Rough figures, taken from calculations and perturbed at random

* SiC, Mn atom at an interstitial site carrying total charge +2, 3C, unpaired electrons: 5: approximate r2SCAN migration enthalpy (in all three dimensions) 2.82 eV
* HfO2, +2 state of mobile interstitial Ta, polar orthorhombic, unpaired electrons: 1: approximate HSE06 (remark: r2SCAN's barrier changed by +0.33 eV from the smaller supercell to the larger, so it may not be converged in the cell's size) migration barrier (along [0 0 1]) 2.38 eV
* wurtzite AlN, Zn-on-Al substitution and the V_N defect on neighbouring sites: approximate HSE06 binding energy (positive if they attract) (Zn_Al(-1) + v_N(+2) → Zn_Al–v_N(+1)) 1.92 eV
* monoclinic ZrO2, Ti on Zr's site next to a vacancy of O: approximate HSE06 energy of the +2/+1 transition above the valence band top 3.32 eV